Surrogate-model predictions for possibly hypothetical materials (not calculations).

ML-r²SCAN predicts that monoclinic F3NiTa2 (space group Cc, #9) has a formation energy per atom of -1.94 eV per atom.
ML-HSE06 gives tetragonal As4BeSn2Zn (space group I-42m, #121) a formation energy per atom of -0.24 eV per atom.